Estimated by a model fitted to DFT

According to estimated HSE, Fe on Zr's site next to Zn on Zr's site in monoclinic ZrO2 (P21/c) (remark: shallow levels aren't counted) has a (1+/0) charge transition level above the VBM of 0.77 eV.
According to ML-predicted HSE, the Cu–La complex (Cu$_{\mathrm{i}}$–La$_{\mathrm{Be}}$) in alpha-beryllium oxide (remark: shallow levels aren't counted) has a (2+/0) charge transition level above the VBM of 6.29 eV.
According to ML-HSE, the Zn–Si complex (ZnHf–SiHf) in zircon-type hafnium silicate (remark: shallow levels aren't counted) has a (1+/0) charge transition level above the VBM of 0.61 eV.
At the ML-estimated HSE level, the Li–C complex (Li$_{\mathrm{i}}$–C$_{\mathrm{O}}$) in low quartz (silica) (remark: shallow levels aren't counted) shows a (2+/1+) charge transition level above the VBM of 1.26 eV.